Surrogate-model predictions

surrogate r2SCAN+rVV10 gives the Mg(0001)/CaCO₃(101̄4) (calcite structure) interface (remark: this method failed a lab check: a work of adhesion's change between two substrates) a work of separation (WoS) of 0.5 J/m2.

surrogate r2SCAN+rVV10 gives orthorhombic SrN₆(011) on a cubic CoCr₂O₄(110) substrate a work of interfacial separation of 1.2 J/m2.

surrogate r2SCAN+rVV10 predicts that orthorhombic Ni₃B(001) on a delafossite PtCoO₂(0001) substrate has a work of interfacial separation of 5.6 J/m2.

surrogate r2SCAN+rVV10 predicts that tetragonal Ta₄N₅(100) on a hexagonal Ru(0001) substrate has a work of interfacial separation of 3.4 J/m2.

surrogate r2SCAN+rVV10 gives F-43m SiC(111)A on R-3 MgPSe3(0001) a work of interfacial separation of 1.6 J/m2.

surrogate r2SCAN+rVV10 gives cubic SrS(100) on an orthorhombic Ba₃P₄(100) substrate a work of interfacial separation of 0.4 J/m2.

surrogate r2SCAN+rVV10 gives Pm-3n Nb3Pt(111) on C2221 Y3TaO7(110) (remark: this method failed a lab check: work of separation) a work of interfacial separation of 2.4 J/m2.

surrogate r2SCAN+rVV10 predicts that tetragonal Ni₃P(100) on a δ-NbN(100) substrate has a work of interfacial separation of 3 J/m2.